Machine-learning estimates, not calculations

{"formula": "CaF2", "case": "diffusing Au interstitials carrying total charge +1, fluorite-type", "xc": "estimated HSE06", "energy barrier for diffusion (excluding formation) [eV]": 1.27}
{"formula": "bulk 2H-WS2", "case": "Nb atom at an interstitial site in charge state +5", "xc": "ML-HSE06", "migration energy [eV]": 1.65}
{"formula": "SiC", "case": "diffusing Ta interstitials in the +2 charge state, 3C", "xc": "estimated HSE06", "kinetic barrier to long-range diffusion [eV]": 1.91}
{"formula": "LaAlO3", "sg": "R-3c", "case": "diffusing Pd interstitials in the +1 charge state, rhombohedral", "xc": "ML-predicted r2SCAN", "activation energy for migration [eV]": 1.77}
{"formula": "zinc-blende ZnTe", "case": "substitutional La on the Zn sublattice diffusing with a Zn vacancy with charge -1", "xc": "ML-estimated r2SCAN", "rate-limiting migration barrier [eV]": 1.66}
{"formula": "rhombohedral LiTaO3", "case": "N in interstitial configuration in the +1 charge state", "xc": "ML-estimated r2SCAN", "migration enthalpy [eV]": 1.09}
{"formula": "α-quartz SiO2", "case": "mobile interstitial I with charge +1", "xc": "ML-estimated HSE06", "energy barrier for diffusion (excluding formation) [eV]": 0.54}
{"formula": "Al2O3", "sg": "R-3c", "case": "Nb atom at an interstitial site carrying total charge +5, corundum", "xc": "estimated HSE06", "activation energy for migration [eV]": 4.66}